Formula & Theory & Remark & Electron barrier [eV] \\
\hline
Cmcm YSi(010) on top of C2/m Sb₂AsS₂(20-1) & ML-r²SCAN+rVV10 with HSE06 band edges & this method failed a lab check & 0.2 \\
Fm-3m Al(110) on top of P3₁21 GeO₂(10-11) & ML-r²SCAN+rVV10 with HSE06 band edges & this method failed a lab check & 0.3 \\
Fm-3m Cu(100) on top of Pca2₁ ZrO₂(110) & ML-r²SCAN+rVV10 with HSE06 band edges & this method failed a lab check & 1.9 \\
P-3m1 NiTe₂(0001) on top of P-3m1 BaMg₂As₂(0001) & ML-r²SCAN+rVV10 with HSE06 band edges & this method failed a lab check & 1.2 \\
Cmcm ScGe(001) on top of Ibam Ba₂ZnAs₂(110) & ML-r²SCAN+rVV10 with HSE06 band edges & this method failed a lab check & 0.4 \\
Fm-3m Al(111) on top of Fd-3m Mg₂GeO₄(111) & ML-r²SCAN+rVV10 with HSE06 band edges & this method failed a lab check & 0.9 \\
P6/mmm NbAu₂(10-10) on top of Pm-3m Ca₃PN(100), lattice match 4 & ML-r²SCAN+rVV10 with HSE06 band edges & this method failed a lab check & 1.0 \\
Fm-3m TaC(100) on top of P6₃mc BeO(11-20) & ML-r²SCAN+rVV10 with HSE06 band edges & this method failed a lab check & 4.6 \\
P6₃/mmc ZrNi₃(10-10) on top of F-43m GaSb(110) & ML-r²SCAN+rVV10 with HSE06 band edges & this method failed a lab check & 0.4 \\
Pnnm PtGe₂(110) on top of I4₁/a SrMoO₄(001) & ML-r²SCAN+rVV10 with HSE06 band edges & this method failed a lab check & 0.8 \\
P2₁3 RhSi(111) on top of R-3m Ba₃P₂O₈(0001) & ML-r²SCAN+rVV10 with HSE06 band edges & this method failed a lab check & 3.2 \\
Fd-3m Ti2C(110) on I-42m Cu2CdGeTe4(001) & ML-r²SCAN+rVV10 with HSE06 band edges & this method failed a lab check & 0.3 \\